Surrogate-model predictions

At the ML-estimated r²SCAN+rVV10 level, Pnnm Pd2B(101) on Im-3m Ta(110) shows a work of separation (WoS) of 4.57 J m-2.

At the ML-estimated r²SCAN+rVV10 level, SrSn(010) [Cmcm] on top of Sr4As2O(101) [I4/mmm] (remark: this method failed a lab check: work of separation) shows a work of separation (WoS) of 0.74 J m-2.

At the ML-estimated r²SCAN+rVV10 level, Fe3O4(100) [Fd-3m] on top of TiB(001) [Pnma] shows a work of separation (WoS) of 3.96 J m-2.

At the ML-estimated r²SCAN+rVV10 level, NiSb2(010) [Pnnm] on top of Nb3Au(110) [Pm-3n] shows a work of separation (WoS) of 2.9 J m-2.

According to ML-estimated r²SCAN+rVV10, CoB(210) [Pnma] on top of Ni3Sn4(001) [C2/m] has a work of separation (WoS) of 2.74 J m-2.

At the ML-estimated r²SCAN+rVV10 level, Ni3C(11-23) [R-3c] on top of HfSi2(001) [Cmcm] shows a work of separation (WoS) of 3.91 J m-2.

According to ML-estimated r²SCAN+rVV10, Mo5Ge3(101) [I4/mcm] on top of MoO2(100) [P21/c] has a work of separation (WoS) of 2.21 J m-2.

According to ML-estimated r²SCAN+rVV10, P63/mmc Lu(10-10) on I4/mcm Zr2Ni(101) has a work of separation (WoS) of 2.93 J m-2.

At the ML-estimated r²SCAN+rVV10 level, Co2AlSi2(11-20) [P-3m1] on top of HfB2(0001) [P6/mmm] shows a work of separation (WoS) of 4.68 J m-2.

At the ML-estimated r²SCAN+rVV10 level, YCo5(0001) [P6/mmm] on top of Ho(0001) [P63/mmc] shows a work of separation (WoS) of 4.03 J m-2.

According to ML-estimated r²SCAN+rVV10, Cmcm ZrGe2(021) on P-43m Cu3TaS4(110) (remark: this method failed a lab check: work of separation) has a work of separation (WoS) of 0.85 J m-2.

According to ML-estimated r²SCAN+rVV10, NdAlO3(01-12) [R-3c] on top of Cu2HgSiTe4(001) [I-42m] has a work of separation (WoS) of 0.85 J m-2.

At the ML-estimated r²SCAN+rVV10 level, Sr2TiO4(001) [I4/mmm] on top of Cu2ZnGeS4(001) [I-42m] shows a work of separation (WoS) of 0.94 J m-2.

At the ML-estimated r²SCAN+rVV10 level, P63/mmc Tc(0001) on I4/mmm La2BiO2(101) shows a work of separation (WoS) of 2.04 J m-2.

At the ML-estimated r²SCAN+rVV10 level, Pnma Ni2Si(100) on I-42d CuGaS2(110) (remark: this method failed a lab check: work of separation) shows a work of separation (WoS) of 1.61 J m-2.

According to ML-estimated r²SCAN+rVV10, Si(100) [Fd-3m] on top of NaCl(110) [Fm-3m] has a work of separation (WoS) of 0.52 J m-2.

According to ML-estimated r²SCAN+rVV10, Dy(0001) [P63/mmc] on top of V3Sb(110) [Pm-3n] has a work of separation (WoS) of 3.5 J m-2.

According to ML-estimated r²SCAN+rVV10, ThRh3(111) [Pm-3m] on top of SrSn(010) [Cmcm] has a work of separation (WoS) of 1.97 J m-2.

According to ML-estimated r²SCAN+rVV10, FeGa3(101) [P42/mnm] on top of GaN(110) [F-43m] has a work of separation (WoS) of 2.25 J m-2.

According to ML-estimated r²SCAN+rVV10, V3Sb(111) [Pm-3n] on top of Ba2NF(01-12) [R-3m] (remark: this method failed a lab check: work of separation) has a work of separation (WoS) of 0.61 J m-2.

According to ML-estimated r²SCAN+rVV10, F-43m TiCoSb(110) on P21/c SrBiO3(010) has a work of separation (WoS) of 3.18 J m-2.

According to ML-estimated r²SCAN+rVV10, NbIr3(110) [Pm-3m] on top of CrSBr(001) [Pmmn] (remark: this method failed a lab check: work of separation) has a work of separation (WoS) of 0.86 J m-2.

According to ML-estimated r²SCAN+rVV10, BaZrO3(110) [Pm-3m] on top of FeSi(110) [P213] has a work of separation (WoS) of 1.89 J m-2.

At the ML-estimated r²SCAN+rVV10 level, RbCl(100) [Fm-3m] on top of Li2CN2(101) [I4/mmm] shows a work of separation (WoS) of 0.39 J m-2.